Surrogate-model predictions

Calculations on Al on Hf's site next to S on O's site in ferroelectric orthorhombic HfO2 with ML-estimated HSE06 (remark: shallow levels aren't counted) yield a transition level above valence band (+5/+3) of 1.23 eV.